Values estimated by a neural network for materials that may not exist (not first-principles results).

compound	theory	remark	barrier height Φ_Bn [eV]
Ru(10-11)/single-layer α-In2Se3 (tetrahedral In down)	ML-r2SCAN+rVV10 with HSE06 band edges	this method failed a lab check	0.25
Ir(110)/single-layer GeS	ML-r2SCAN+rVV10 with HSE06 band edges	this method failed a lab check	0.91